Estimates, from a fitted model

# ML-estimated energy gap [eV]; ML-estimated bulk modulus B [GPa]; ML-estimated shear modulus [GPa]; ML-estimated zero-frequency dielectric constant
Zn0.23Hg0.77S: 1.1, 61, 19.2, 17.5
europium dysprosium silver selenide (EuDyAgSe3): 1.7, 51, 26.3, 14.6
neodymium dioxide (#225): 4.0, 164, 66, 16.9
Sr1.91Ca0.09NiWO6: 3.2, 153, 69, 17.0
neodymium vanadium nickel oxide (Nd2VNiO6): 0.70, 162, 67, 20.2
chromium indium oxide (Cr0.2In1.8O3): 3.1, 181, 65, 14.1
zinc aluminum gallium oxide (ZnAl0.84Ga1.16O4): 5.3, 197, 93, 9.6
LiIn0.85Lu0.15I4O12: 4.2, 31.9, 18.9, 10.8
calcium potassium tantalum oxide (CaK2Ta2O7): 4.0, 107, 66, 36.7
B2KNbO6: 4.1, 47.0, 32.4, 11.5
Cs3Bi0.19Sb1.81Br9: 2.5, 13.1, 7.2, 13.1
DyK3Te3: 2.2, 17.6, 8.9, 8.9
potassium zinc iodide (K6ZnI8): 4.8, 11.8, 5.8, 5.5
Ba2CoMo0.75W0.25O6: 1.9, 136, 63, 22.3
rubidium hafnium mercury telluride (Rb2HfHgTe4) (#121): 1.5, 16.5, 8.6, 11.2
AgInS0.5Se3.5Zn2: 1.6, 54, 21.2, 9.8
cobalt zirconium oxide (CoZr2O5): 2.9, 162, 73, 18.4
B6Ge16Mg10O51: 5.7, 124, 60, 8.0
CrMg2N2S2: 1.7, 74, 39.6, 9.8
GaGeRu2: 0.27, 228, 106, 37.8
PtC2(SN)2: 2.3, 15.4, 10.6, 6.3
BaSe4SiSr: 3.2, 31.9, 17.0, 11.4
Ba2ErTa0.9As0.1O6: 4.4, 155, 89, 29.8
lithium zinc tin arsenide (Li3Zn6Sn3As7): 0.64, 51, 30.9, 23.7
cesium titanium tungsten oxide (CsTi0.13W1.87O6): 3.2, 82, 42.0, 26.6
magnesium silver sulfide (MgAg2S2): 1.9, 66, 22.9, 15.5
Al0.9Cd0.1Sb0.96Te0.04: 1.6, 56, 27.5, 12.4
hafnium titanium oxide (Hf0.78Ti1.22O4): 3.4, 176, 92, 37.7
RbSm0.7In0.3O2: 4.3, 84, 41.7, 13.8
La3WCl0.9Br2.1O6: 3.6, 84, 39.3, 17.5
strontium thallium oxide (SrTl4O7): 1.9, 136, 39.4, 18.3
Sr7.207Ba0.8Ge2.043Bi7.949Se24: 0.76, 38.9, 20.4, 51